At the ML-DFT-r2SCAN level, Cd3As2S8 (space group P-4n2) (remark: without LO-TO splitting) shows a highest phonon wavenumber at q = 0 (without LO–TO splitting) of 424 cm^-1.